Rough figures, taken from calculations and perturbed at random.

As for O on S's site next to a vacancy of W in 2H-WS2 (P63/mmc), the binding energy Eb (positive if bound) for neutral defects with approximate HSE06 hybrid DFT comes out at 0.01 eV.
Note that the approximate HSE06 hybrid DFT binding energy Eb (positive if bound) for neutral defects for the complex formed by a phosphorus-for-sulfur substitution and a fluorine-for-sulfur substitution in 2H-MoS2 is about 1.3 eV.
Based on approximate HSE06 hybrid DFT, the binding energy Eb (positive if bound) for neutral defects for the complex formed by a vacant titanium site and a niobium-for-titanium substitution in rutile TiO2 (P42/mnm) (remark: sensitive to the host's soft mode; the host may rearrange around Nb_Ti–v_Ti(0); the host may rearrange around v_Ti(0)) is estimated at 1.77 eV.
For the complex formed by interstitial hydrogen and a boron-for-silicon substitution in 3C-SiC, we find the approximate HSE06 hybrid DFT binding energy Eb (positive if bound) for neutral defects to be 3.87 eV.
Here the binding energy Eb (positive if bound) for neutral defects for the complex formed by a substitutional selenium atom and a substitutional gold atom in c-Si is given by approximate HSE06 hybrid DFT as 1.63 eV.
